A fitted model's guesses for possibly hypothetical materials (not first-principles results).

cubic Mn in Fm3̄m, cubic, isolated La solute atom by ML-r2SCAN -> dissolution energy from the elemental solute 2.26 eV
a-Co-B-Ge (29 at.% B and 19 at.% Ge, balance Co) by ML-r2SCAN (remark: a learned potential made the glass) -> energy of formation from the elements 0.01 eV/atom
rhombohedral Al₂Rb₂GeSi in R3̄c, rhombohedral by ML-HSE06 -> predicted bandgap 0.35 eV
tetragonal IrLaGeN in P4/nmm, tetragonal by ML-r2SCAN -> plasma energy 3.44 eV
BeCu on Si(001) by ML-r²SCAN with HSE06 band edges (remark: this method failed a lab check) -> φ_Bn 0.50 eV
Fm-3m PbSe(111) on R-3m KNdTe2(10-14) by ML-r²SCAN+rVV10 (remark: this method failed a lab check) -> interface separation energy 0.41 J/m^2
amorphous Ni72Lu28 oxide by ML-r²SCAN with HSE06's shift (remark: a learned potential made the glass; this method failed a lab check) -> predicted Tauc band gap 4.01 eV
NdCd(110)/CuGaSe₂(110) stack by ML-r²SCAN+rVV10 with HSE06 band edges (remark: this method failed a lab check; 4f levels left out) -> φ_Bn 0.24 eV